{"formula": "tetragonal ZrO2(100)/SrAs(10-10) junction", "xc": "ML-r2SCAN+rVV10", "remark": "this method failed a lab check", "interface separation energy [J/m²]": 1.45}
{"formula": "Hf5Ge3 on ZnO(0001)", "xc": "ML-r²SCAN", "interfacial energy [J/m²]": -3.02}
{"formula": "Fm-3m Pd(110) on F-43m GaP(110)", "xc": "ML-r2SCAN+rVV10 with HSE06 band edges", "remark": "this method failed a lab check", "n-SBH [eV]": 1.37}
{"formula": "Cu6Sn5(100)/PbTe(110) junction", "xc": "ML-r2SCAN+rVV10", "remark": "this method failed a lab check", "interface separation energy [J/m²]": 0.93}
{"formula": "GaN", "sg": "P63mc", "case": "C on N's site", "xc": "ML-r2SCAN with HSE06 band edges", "remark": "further charges may be stable", "(+1/0) CTL above the VBM [eV]": 0.29}
{"formula": "monoclinic Zr3MoIrC2", "sg": "Cm", "xc": "ML-r²SCAN", "bulk modulus B0 [GPa]": 199}
{"formula": "amorphous Ge82Sn10Al8 oxide", "xc": "ML-r2SCAN+rVV10", "remark": "a learned potential made the glass", "elastic modulus (E) [GPa]": 51.2}
{"formula": "tetragonal MgPd5Te", "sg": "P4/mmm", "case": "(001) surface plane", "xc": "ML-RPBE", "RPBE adsorption energy of H [eV]": -0.52}
{"formula": "Ag2Al2O7", "sg": "Pmmm", "xc": "ML-r²SCAN", "estimated band-gap energy [eV]": 0.09}
{"formula": "CaAg(001)/MgF2(110) junction", "xc": "ML-r2SCAN+rVV10", "remark": "this method failed a lab check", "interface separation energy [J/m²]": 0.75}
{"formula": "NbCrN on 6H-SiC(000-1)", "xc": "ML-r2SCAN with HSE06 band edges", "remark": "this method failed a lab check", "n-SBH [eV]": 1.28}
{"formula": "monoclinic NpSe2Cl2", "sg": "C2/m", "xc": "ML-r2SCAN+rVV10", "estimated band-gap energy [eV]": 0.72}